RbBiSi (Fmmm) by ML-r²SCAN+rVV10 => predicted energy gap 0.78 eV